film of MgI2(0001) on KN3(001) by ML-r2SCAN+rVV10 with HSE06 band edges → band offset VBM(MgI2) − VBM(KN3) -0.10 eV
F-43m CdSe(110) on F-43m CdTe(110) by ML-r2SCAN+rVV10 with HSE06 band edges → band offset VBM(CdSe) − VBM(CdTe) -0.51 eV
film of K2MgH4(001) on CuAlSe2(110) by ML-r2SCAN+rVV10 with HSE06 band edges → band offset VBM(K2MgH4) − VBM(CuAlSe2) -0.24 eV
film of Li3PO4(100) on InP(100) by ML-r2SCAN+rVV10 with HSE06 band edges → band offset VBM(Li3PO4) − VBM(InP) -3.30 eV
film of BaTi2O5(10-1) on AgGaSe2(101) by ML-r2SCAN+rVV10 with HSE06 band edges → band offset VBM(BaTi2O5) − VBM(AgGaSe2) -2.11 eV
film of AlInN2(110) [wurtzite (10-10)] on SrTiO3(110) by ML-r2SCAN+rVV10 with HSE06 band edges → band offset VBM(AlInN2) − VBM(SrTiO3) 1.48 eV
film of CuBS2(101) on trigonal SiO2(10-11), coincidence cell 2 by ML-r2SCAN+rVV10 with HSE06 band edges → band offset VBM(CuBS2) − VBM(SiO2) 3.60 eV
film of NaErS2(10-14) on CrN(100) by ML-r2SCAN+rVV10 with HSE06 band edges (remark: 4f levels left out) → band offset VBM(NaErS2) − VBM(CrN) -1.21 eV
film of SrZnF4(001) on BeSe(100), coincidence cell 2 by ML-r2SCAN+rVV10 with HSE06 band edges → band offset VBM(SrZnF4) − VBM(BeSe) -5.20 eV
film of Cu2ZnSnS4(001) on BaSnO3(110) by ML-r2SCAN+rVV10 with HSE06 band edges → band offset VBM(Cu2ZnSnS4) − VBM(BaSnO3) 2.27 eV
film of K2O(111) on MgGeN2(010) by ML-r2SCAN+rVV10 with HSE06 band edges → band offset VBM(K2O) − VBM(MgGeN2) 1.91 eV
film of KBiS2(10-14) on ZnO(0001)A by ML-r2SCAN+rVV10 with HSE06 band edges → band offset VBM(KBiS2) − VBM(ZnO) 0.86 eV
film of cubic HfO2(110) on BaZrO3(110) by ML-r2SCAN+rVV10 with HSE06 band edges → band offset VBM(HfO2) − VBM(BaZrO3) 0.16 eV
film of CdSnAs2(110) on AgGaS2(101) by ML-r2SCAN+rVV10 with HSE06 band edges → band offset VBM(CdSnAs2) − VBM(AgGaS2) 0.91 eV
film of CaMg2As2(0001) on La3TaO7(001) by ML-r2SCAN+rVV10 with HSE06 band edges → band offset VBM(CaMg2As2) − VBM(La3TaO7) 3.13 eV
R-3m Ge4As2Te7(0001) on P-3m1 La2O2S(01-11) by ML-r2SCAN+rVV10 with HSE06 band edges → band offset VBM(Ge4As2Te7) − VBM(La2O2S) 1.29 eV